Estimates for ideal, clean interfaces

1. I41/amd Sn(101) on Fm-3m NaI(110): ML-r2SCAN+rVV10 (remark: this method failed a lab check: work of separation) work of separation 0.29 J/m²
2. ZrN(100)/LaZn5(0001) interface: ML-r2SCAN+rVV10 work of separation 1.78 J/m²
3. Pm-3m YPd3(111) on P-3m1 TiTe2(0001): ML-r2SCAN+rVV10 work of separation 1.48 J/m²
4. Ni(111)/InSb(100) interface: ML-r2SCAN+rVV10 (remark: this method failed a lab check: work of separation) work of separation 2.28 J/m²